These calculated values have been blurred a little, so none is exact.

Approximate hybrid DFT (HSE06) puts the (+/0) donor level above the valence band for the Ga_{Mg}–V_{Mg} center in magnesium monoxide at 0.1 eV.
Checked the approximate DFT (r2SCAN) (2+/+) double donor level above the valence band for the N_{O}–Zn_{i} center in zinc monoxide and got about -0.6 eV.
Approximate hybrid DFT (HSE06) (3-/4-) transition level above the valence band for C on Al's site next to Y on Al's site in α-Al2O3 (R-3c) (remark: C_Al–Y_Al(-3) can rearrange into a lower defect; C_Al–Y_Al(-3) is lower with its parts further apart; C_Al–Y_Al(-3) has rearranged away from the named sites; C_Al–Y_Al(-4) has rearranged away from the named sites; the host may rearrange around C_Al–Y_Al(-4)): about 6.6 eV.
If approximate PBE0 is used for the Ge_{Ga}–O_{i} center in monoclinic gallia, the resulting (+/-) transition level above the valence band is 3.1 eV.
The entry for the O_{N}–H_{i} center in beta-trisilicon tetranitride (remark: the host may rearrange around O_N–H_i(0)) records the approximate hybrid DFT (HSE06) (0/2-) transition level above the valence band as 5.24 eV.
According to approximate hybrid DFT (HSE06), the (3+/+) transition level above the valence band for the Y_{Sn}–V_{O} center in α-tin(II) oxide (P4/nmm) (remark: Y_Sn–v_O(+3) has rearranged away from the named sites; Y_Sn–v_O(+1) has rearranged away from the named sites) equals 0.1 eV.
The short answer is that the approximate hybrid DFT (HSE06) (5+/4+) transition level above the valence band for the C_{O}–Ge_{Al} center in alpha-aluminium oxide (remark: C_O–Ge_Al(+5) may not be converged; C_O–Ge_Al(+4) may not be converged; the host may rearrange around C_O–Ge_Al(+4)) is about 1.01 eV.
The value we adopt for the approximate DFT (r2SCAN) (0/-) acceptor level above the valence band of the Fe_{Ga}–F_{i} center in gallium mononitride (remark: Fe_Ga–F_i can rearrange into a lower defect) is about 1.34 eV.
The (0/2-) transition level above the valence band that approximate PBE0 assigns to the F_{O}–H_{i} center in monoclinic hafnium dioxide (P21/c) is 6.10 eV.
Question: For the Ga_{Sn}–Na_{Sn} center in tetragonal tin(II) oxide, what is the (0/2-) transition level above the valence band in approximate DFT (r2SCAN)? Answer: about 0.37 eV.
For N on O's site next to a vacancy of O in hexagonal La2O3 (P-3m1) (remark: a level of N_O–v_O may be missing), the approximate DFT (r2SCAN) (4+/2+) transition level above the valence band is about 0.9 eV.
The (-/2-) double acceptor level above the valence band for the Ga_{Sb}–Zn_{Ga} center in gallium(III) antimonide, according to approximate DFT (r2SCAN), is 0.4 eV.
Note that the approximate DFT (r2SCAN) (0/-) acceptor level above the valence band for Al on Zr's site in HfZrO4 (Pc, an ordered alloy) is 0.47 eV.
System: the C_{O}–Ge_{Al} center in sapphire (aluminium oxide) (remark: C_O–Ge_Al(-3) has rearranged away from the named sites); functional: approximate PBE0; (-/3-) transition level above the valence band: 7.3 eV.
Method: approximate hybrid DFT (HSE06); property: (2+/+) double donor level above the valence band; structure: the Mg_{Al}–Y_{Al} center in α-aluminium oxide (R-3c); value: about -0.08 eV.
Our approximate DFT (r2SCAN) estimate of the (+/0) donor level above the valence band for the H_{i}–N_{i} center in aluminium nitride is about 1.52 eV.
